Calculated results with some random noise added

formula  system  theory  remark  (+7/+5) transition level above the valence band [eV]
m-hafnium(IV) oxide  S-F pair (S<sub>O</sub>–F<sub>O</sub>)  approximate HSE06  F_O–S_O(+7) is lower with its parts further apart; F_O–S_O(+7) may not be converged; F_O–S_O(+5) may not be converged; a level of F_O–S_O may be missing  1.02